ML-r²SCAN+rVV10 with HSE06 band edges gives Fd-3m LiZn(100) on Fm-3m CaSe(100) (remark: this method failed a lab check) an n-SBH of 0.54 eV.

ML-DFT-r2SCAN predicts that the (001) surface plane of KAg<sub>2</sub>Te<sub>2</sub> [P2<sub>1</sub>/m, #11] has a vacuum work function of 3.98 eV.

ML-DFT-r2SCAN predicts that MnCo<sub>2</sub>Ni<sub>3</sub> [Cmmm, #65] has an incompressibility of 191 GPa.

ML-r²SCAN+rVV10 gives Fr<sub>2</sub>LiAcCl<sub>6</sub> [Fm-3m, #225] an electron band mass of 0.44 m0.

ML-DFT-HSE06 gives a-Sb<sub>11</sub>Se<sub>89</sub> (remark: a learned potential made the glass) an estimated band gap E<sub>g</sub> excluding band-tail states of 1.83 eV.

ML-DFT-r2SCAN predicts that Ca2Al2Se5 [P-3m1] has an electronic contribution to the dielectric constant from r2SCAN of 5.16.

ML-DFT-r2SCAN gives KPtPaS<sub>3</sub> [P2<sub>1</sub>3, #198] a direction-averaged coefficient of linear thermal expansion (CLTE) at room temperature of 15.1 10⁻⁶/K.

ML-DFT-r2SCAN predicts that largely disordered AlHf on amorphous Al2O3 (remark: a learned potential made the glass; this method failed a lab check) has an eWF of 3.63 eV.

an ML model of the study of a defect (r²SCAN+rVV10, against HSE06's band edges) predicts that interstitial Cu in C<sub>2</sub>Te<sub>2</sub>F<sub>6</sub> [P2<sub>1</sub>/c, #14] (remark: further charges may be stable) has a defect formation energy at mid-gap under the most favorable growth conditions of 1.73 eV.

ML-r²SCAN+U predicts that V<sub>7</sub>Si<sub>4</sub>O<sub>16</sub> [P1, #1] has a heat of formation of -2.66 eV/atom.

ML-r²SCAN+rVV10 with HSE06 band edges predicts that monolayer MoSi2N4 on NbN(100) (remark: this method failed a lab check) has an n-SBH of -0.15 eV.

ML-DFT-r2SCAN gives Ta<sub>15</sub>Zn<sub>4</sub>W<sub>5</sub> [Cmmm, #65] an incompressibility of 208 GPa.